rhombohedral SiSn in R3m by ML-r2SCAN+SOC -> r2SCAN Eg w/ SOC 0.21 eV
rhombohedral Li3SF in R3 by ML-r2SCAN+SOC -> r2SCAN Eg w/ SOC 4.50 eV
monoclinic K2Dy2HfSe6 in C2/m by ML-r2SCAN+SOC (remark: 4f levels left out) -> r2SCAN Eg w/ SOC 1.82 eV
RbKBr6 in C2/m by ML-r2SCAN+SOC -> r2SCAN Eg w/ SOC 1.88 eV
triclinic C20H16N2I2 in P-1 by ML-r2SCAN+SOC -> r2SCAN Eg w/ SOC 2.61 eV
orthorhombic TlBi3O4F2 in Amm2 by ML-r2SCAN+SOC -> r2SCAN Eg w/ SOC 1.77 eV
monoclinic C4H12AgNS5 in Cc by ML-r2SCAN+SOC -> r2SCAN Eg w/ SOC 1.99 eV
triclinic C4H12O14Nb2Zn in P-1 by ML-r2SCAN+SOC -> r2SCAN Eg w/ SOC 3.62 eV
Rb2BaUSe4 in P2/m by ML-r2SCAN+SOC -> r2SCAN Eg w/ SOC 0.61 eV
tetragonal Cs2Ba2BiB in P4mm by ML-r2SCAN+SOC -> r2SCAN Eg w/ SOC 0.25 eV
N26H37ClO6SeSi in P1 by ML-r2SCAN+SOC -> r2SCAN Eg w/ SOC 4.25 eV
GeSe3 in Cmce by ML-r2SCAN+SOC -> r2SCAN Eg w/ SOC 0.89 eV